Crystal  Method  Remark  W_sep (unrelaxed) [J m⁻²]
CoTa/HfO2 stack  ML-DFT (r2SCAN)  a learned potential made the glass  3.2